Estimates from a network trained on simulations for real and hypothetical materials.

ML-r2SCAN+U and HSE06 predicts that NiTeO2 (P1) has a total (electronic + ionic) dielectric constant of 12.